Estimated by a model fitted to DFT

TaN(11-20) (P-62m) deposited on tetragonal CoPt(100) by surrogate r2SCAN+rVV10 => work of separation 2.87 J/m²
monoclinic Ir4Si5(001) deposited on tetragonal WSi2(001) by surrogate r2SCAN+rVV10 => work of separation 3.44 J/m²
hexagonal Na3P(10-10) deposited on orthorhombic Si2N2O(010) by surrogate r2SCAN+rVV10 => work of separation 1.75 J/m²
Fm-3m HfN(100) on Fm-3m CoSi2(111) by surrogate r2SCAN+rVV10 => work of separation 2.57 J/m²
cubic YbHg(110) deposited on orthorhombic YFeO3(100) by surrogate r2SCAN+rVV10 (remark: this method failed a lab check: work of separation) => work of separation 2.06 J/m²
B2 NdCd(100) deposited on tetragonal YSi2(001) by surrogate r2SCAN+rVV10 => work of separation 2.77 J/m²
Pm-3m FeNi3(100) on Fm-3m SrO(100) by surrogate r2SCAN+rVV10 (remark: this method failed a lab check: work of separation) => work of separation 1.2 J/m²
P-3m1 Sb2Te(0001) on Pm-3m MgAu(100) by surrogate r2SCAN+rVV10 => work of separation 1.16 J/m²
tetragonal TiH2(101) deposited on hexagonal GaN(10-10) by surrogate r2SCAN+rVV10 (remark: this method failed a lab check: work of separation) => work of separation 2.53 J/m²
hexagonal K3As(0001) deposited on rhombohedral Ba3As2O8(0001) by surrogate r2SCAN+rVV10 => work of separation 1 J/m²
cubic Laves phase ScNi2(111) deposited on trigonal BaMg2Sb2(0001) by surrogate r2SCAN+rVV10 (remark: this method failed a lab check: work of separation) => work of separation 2.35 J/m²
tetragonal Ti5Se4(110) deposited on L12 Ni3Si(100) by surrogate r2SCAN+rVV10 => work of separation 2.48 J/m²